Machine-learning estimates, not calculations

ML-predicted HSE06 predicts that a complex of magnesium substituting for aluminum and substitutional manganese on the aluminum sublattice in 2H-AlN has a binding energy with the Fermi level at mid-gap of -0.34 eV.
surrogate HSE06 predicts that one Sr atom in place of a host Ga atom next to La occupying one Ga site in wurtzite GaN has a complex binding energy for total charge -1 of 0.06 eV.
ML-HSE06 predicts that the B_Al-Li_i pair in α-Al2O3 has a binding energy (positive if they attract) (B_Al(+1) + Li_i(+1) → B_Al–Li_i(+2)) of 0.24 eV.
surrogate HSE06 gives the P_In-Sb_In pair in bixbyite In2O3 [Ia-3] a pair binding energy at total charge +4 of -0.78 eV.